Surrogate-model predictions

ML-estimated HSE06 predicts that the Mg_Zr-P_O pair in monoclinic ZrO2 (space group P21/c) has a binding energy (positive if they attract) (Mg_Zr(-2) + P_O(+3) → Mg_Zr–P_O(+1)) of 2.68 eV.
ML-predicted HSE06 gives Be occupying one Al site and the As-on-O substitution on neighbouring sites in α-Al2O3 (remark: shallow levels aren't counted) a ε(0/-1) measured down from the conduction band edge of 4.74 eV.